According to ML-r2SCAN+rVV10 with HSE06 band edges, a missing Mg atom in MgBaS2 (space group Cm) (in the growth that favours it most) (remark: further charges may be stable) has a formation energy with Fermi level at valence band top (charge +2) of 0.28 eV.

At the ML-r2SCAN with HSE06 band edges level, Al on the Mn site in CaMn2GeCO9 (space group Pmma) (in the growth that favours it most) (remark: further charges may be stable) shows a formation energy with Fermi level at valence band top (charge +2) of 0.53 eV.

At the ML-r2SCAN with HSE06 band edges level, S on the F site in Pr5Si2O8(SeO3)3F (space group P-1) (in the growth that favours it most) (remark: further charges may be stable) shows a formation energy with Fermi level at valence band top (charge +2) of 1.33 eV.

According to ML-r2SCAN with HSE06 band edges, Ta on the Mg site in MgGeO3 (space group R-3) (in the growth that favours it most) (remark: further charges may be stable) has a formation energy with Fermi level at valence band top (charge +2) of -5.23 eV.

At the ML-r2SCAN with HSE06 band edges level, a P antisite on the Ga site in InGaP2 (space group P-4m2) (in the growth that favours it most) (remark: further charges may be stable) shows a formation energy with Fermi level at valence band top (charge +2) of 0.11 eV.

According to ML-r2SCAN with HSE06 band edges, Sr vacancy in Sr2Li4MgScSi5N11 (space group C2/m) (in the growth that favours it most) (remark: further charges may be stable) has a formation energy with Fermi level at valence band top (charge +2) of 4.03 eV.

At the ML-r2SCAN with HSE06 band edges level, a missing Ge atom in Sn2CdGeTe2S2 (space group C2) (in the growth that favours it most) (remark: further charges may be stable) shows a formation energy with Fermi level at valence band top (charge +2) of 1.24 eV.

At the ML-r2SCAN with HSE06 band edges level, Rh on the Mg site in CaMg(CO3)2 (space group R-3) (in the growth that favours it most) (remark: further charges may be stable) shows a formation energy with Fermi level at valence band top (charge +2) of -2.85 eV.

At the ML-r2SCAN with HSE06 band edges level, C on O's site in LiSbO2 (space group I-42d) (in the growth that favours it most) (remark: further charges may be stable) shows a formation energy with Fermi level at valence band top (charge +2) of 2.65 eV.

According to ML-r2SCAN+rVV10 with HSE06 band edges, the Se self-interstitial in Y2MgSe4 spinel (in the growth that favours it most) (remark: further charges may be stable) has a formation energy with Fermi level at valence band top (charge +2) of 0.65 eV.

According to ML-r2SCAN with HSE06 band edges, a missing Ca atom in SrCaMg2Si4O12 (space group I-42d) (in the growth that favours it most) (remark: further charges may be stable) has a formation energy with Fermi level at valence band top (charge +2) of 3.97 eV.

At the ML-r2SCAN with HSE06 band edges level, the Si self-interstitial in Tm2Si2S7 (space group Fd-3m) (in the growth that favours it most) (remark: further charges may be stable) shows a formation energy with Fermi level at valence band top (charge +2) of 0.05 eV.

At the ML-r2SCAN with HSE06 band edges level, Ag vacancy in C10H18AgN3O6 (space group P-1) (in the growth that favours it most) (remark: further charges may be stable) shows a formation energy with Fermi level at valence band top (charge +2) of 0.85 eV.

At the ML-r2SCAN with HSE06 band edges level, interstitial O in CdZn3O4 (space group P-43m) (in the growth that favours it most) (remark: further charges may be stable) shows a formation energy with Fermi level at valence band top (charge +2) of 2.34 eV.

According to ML-r2SCAN with HSE06 band edges, Al on the Ti site in TiO2 (space group P2_1/c) (in the growth that favours it most) (remark: further charges may be stable) has a formation energy with Fermi level at valence band top (charge +2) of 0.84 eV.

According to ML-r2SCAN with HSE06 band edges, Fe on Al's site in Al2Ge2O7 (space group C2/c) (in the growth that favours it most) (remark: further charges may be stable) has a formation energy with Fermi level at valence band top (charge +2) of -1.34 eV.